| Compound | Symmetry | Functional | E_vac − EF [eV] |
|---|---|---|---|
| SiMo3 (1 1 1) surface | Fm-3m | ML-LDA | 4.62 |